{"formula": "rhombohedral AgScS2", "sg": "R3m", "case": "at T = 300 K", "xc": "ML-r²SCAN", "phonon thermal diffusivity Dph [mm²/s]": 0.86}